Rough figures, taken from calculations and perturbed at random

formula  space group  system  method  remark  result
monoclinic hafnium zirconate (HfZrO4)  Pc, #7  pair made of a La dopant on a Hf site and a Ti dopant on a Hf site, ordered mixed crystal  approximate HSE06  -  binding energy (positive if they attract) (between neutral defects) 0.5 eV
alpha-Al2O3  R-3c  Hf on Al's site next to Y on Al's site  approximate HSE06  some electrons of Hf_Al–Y_Al(-2) may be the host's own; some electrons of Hf_Al–Y_Al(-3) may be the host's own  transition level above valence band (-2/-3) 8.66 eV